Machine-learning estimates, not calculations

1. Pt2Si3(0001) with a CuAu3(110) overlayer: estimated r²SCAN+rVV10 work of separation 2.48 J/m²
2. tetragonal BaTiO3(110) with a Ni3Se2(10-11) overlayer: estimated r²SCAN+rVV10 (remark: this method failed a lab check: work of separation) work of separation 0.94 J/m²
3. RbNdS2(10-14) with a BaZnF4(010) overlayer: estimated r²SCAN+rVV10 work of separation 0.66 J/m²
4. ZrRu(110) with a Bi2Ru2O7(110) overlayer: estimated r²SCAN+rVV10 work of separation 4.13 J/m²
5. KLaO2(0001) with a Nb3Pt(111) overlayer: estimated r²SCAN+rVV10 (remark: this method failed a lab check: work of separation) work of separation 0.66 J/m²
6. Pb(001)/HfO2(001) (tetragonal zirconia type) stack: estimated r²SCAN+rVV10 (remark: this method failed a lab check: a work of adhesion's change between two substrates) work of separation 0.46 J/m²
7. CuAl2(211) with a Mo5Ge3(101) overlayer: estimated r²SCAN+rVV10 work of separation 3.13 J/m²
8. Cu2HgSiTe4(001) with a ThOSe(001) overlayer: estimated r²SCAN+rVV10 work of separation 0.32 J/m²
9. YNiBi(110) with a LaMg2(110) overlayer: estimated r²SCAN+rVV10 (remark: this method failed a lab check: work of separation) work of separation 1.84 J/m²
10. IrO2(100) with a LuRh2(111) overlayer: estimated r²SCAN+rVV10 work of separation 5.28 J/m²
11. YGe(001) with a Cs(110) overlayer: estimated r²SCAN+rVV10 work of separation 0.56 J/m²
12. TaC(100) with a HoTe(100) overlayer: estimated r²SCAN+rVV10 work of separation 1.31 J/m²